Machine-learning estimates, not calculations

ML-HSE06 predicts that Si on Ga's site next to interstitial Ni in zinc-blende GaAs has a binding energy with the Fermi level at the valence band's top of -0.2 eV.
estimated HSE06 predicts that the 1NN complex of the Ge-on-Ga substitution with the Mo_Ga substitutional defect in wurtzite GaN (space group P63mc) has a binding energy, neutral complex from neutral partners of 0.06 eV.